Estimates, from a fitted model

For each compound: ML-estimated high-frequency dielectric constant; ML-estimated energy gap [eV]; ML-estimated thermal conductivity [W/(m K)]
Ti2B2O7 = 4.08, 3.53, 6.7
SnMg₃SrAs₄ = 10.0, 0.91, 1.51
Pb₂Er₂O₇ = 4.93, 2.81, 1.55
Mn₃SrRb₃Br₉Cl₂ = 3.00, 4.31, 0.58
GaYSrO₄ (#139) = 3.79, 5.06, 3.29
SiPb₆O₈ = 4.93, 2.82, 1.18
AgCl₀.₈Br₀.₂ (#225) = 4.18, 2.90, 0.61
CuRbF₃ = 2.64, 3.24, 2.03
As₀.₁Fe₀.₉Rh₂S₄ = 16.7, 0.56, 3.93
TbSrPO = 6.3, 1.88, 2.67
CeMg2Te2S2 = 6.4, 1.63, 1.43
P2S3 = 5.7, 3.11, 2.91
Pt₂Bi₂TiO₇ = 7.6, 1.37, 1.96
Sr3Mg0.7Be0.3P2Se9 = 5.6, 2.22, 0.84
HgCoMnCa₃S₇ = 6.1, 1.62, 0.94
HgC₄N₄O = 2.74, 4.65, 2.14
Na3Cu4F11 = 2.22, 3.55, 2.14
Tm₄LaO₈ = 3.72, 5.50, 3.51
Fe0.85Cu0.15Cr2S4 = 12.1, 0.93, 2.80
NiPdCl6 = 5.3, 1.42, 2.13
Cr₀.₄₉Ir₀.₅₁O₂ = 12.1, 0.69, 13.9
Sc₂K₃B₃O₉ = 2.92, 5.60, 4.20
Mn4P6SN12 = 4.25, 4.21, 10.8
Li₀.₇₅Rb₀.₂₅Mn₂V₃O₁₀ = 4.37, 1.81, 2.03
Al₀.₉₇In₀.₀₃N = 4.24, 5.65, 41.4
Rb₂.₄K₀.₆N = 5.1, 0.89, 0.98
I4/mmm Cl2HgO2Sr2 = 3.74, 2.87, 1.47
MnRb₂Ge₂S₆ = 4.30, 2.53, 1.11
Ba4P2Te = 7.8, 1.20, 0.71
Zn₂HBr₅ = 3.22, 5.15, 0.91
Ge0.9Si0.1V4S8 = 11.9, 0.38, 2.14
Pm-3m CaSeO3 = 3.38, 4.87, 2.24